1. non-crystalline W0.66Si0.3B0.04O2.64: ML-r2SCAN meta-GGA (remark: a learned potential made the glass) static dielectric constant 7.9
2. non-crystalline Zn0.42Nb0.23Y0.23La0.12O1.52: ML-r2SCAN meta-GGA (remark: a learned potential made the glass) static dielectric constant 20.1